Estimated by a model fitted to DFT

Within ML-predicted r²SCAN+rVV10, the Mn3Ga (001)/rhombohedral MoS2 (0001) interface (remark: this method failed a lab check: work of separation) is found to have a work of separation of 1.4 J/m^2.
Within ML-predicted r²SCAN+rVV10, the CrB4 (100)/Ba3P2O8 (01-15) interface (remark: this method failed a lab check: work of separation) is found to have a work of separation of 1.86 J/m^2.
Within ML-predicted r²SCAN+rVV10, the Zr3GeO8 (001)/monoclinic HfZrO4 (001) [ferroelectric hafnia (100)] interface is found to have a work of separation of 3.43 J/m^2.
Within ML-predicted r²SCAN+rVV10, P41212 Ti5Si4(101) on P-31m CdAs2O6(10-10) (remark: this method failed a lab check: work of separation) is found to have a work of separation of 3.96 J/m^2.
Within ML-predicted r²SCAN+rVV10, the Ta2C (0001)/Al (111) interface is found to have a work of separation of 4.05 J/m^2.
Immm Na2PtO2(010) on R-3m AgInO2(01-12) was studied in ML-predicted r²SCAN+rVV10, where its work of separation equals 0.99 J/m^2.
the Co2MnGa (110)/AuI (001) interface was studied in ML-predicted r²SCAN+rVV10 (remark: this method failed a lab check: work of separation), where its work of separation equals 0.66 J/m^2.
the BaNb4O6 (001)/CoSn (10-10) interface was studied in ML-predicted r²SCAN+rVV10, where its work of separation equals 1.36 J/m^2.
Within ML-predicted r²SCAN+rVV10, the YB12 (111)/Ca (111) interface is found to have a work of separation of 3.09 J/m^2.
the TbHg (100)/NdS (100) interface was studied in ML-predicted r²SCAN+rVV10, where its work of separation equals 1.92 J/m^2.
Within ML-predicted r²SCAN+rVV10, I-42d CuPN2(100) on R-3c NaNO3(0001) is found to have a work of separation of 0.51 J/m^2.
the In (101)/Rb2CaH4 (001) interface was studied in ML-predicted r²SCAN+rVV10 (remark: this method failed a lab check: work of separation), where its work of separation equals 0.45 J/m^2.
the Cu (100)/Ga (100) interface was studied in ML-predicted r²SCAN+rVV10, where its work of separation equals 2.4 J/m^2.
Within ML-predicted r²SCAN+rVV10, Sr (111) in contact with anti-CdI2-type Ta2C (0001) (remark: this method has passed no lab check, and failed one on pairs that react) is found to have a work of separation of 2.04 J/m^2.
Within ML-predicted r²SCAN+rVV10, Pnnm NiSb2(110) on Fd-3m Ge(100) (remark: this method failed a lab check: work of separation) is found to have a work of separation of 2.52 J/m^2.
Within ML-predicted r²SCAN+rVV10, the UO2F2 (0001)/Cs2O (0001) interface is found to have a work of separation of 0.77 J/m^2.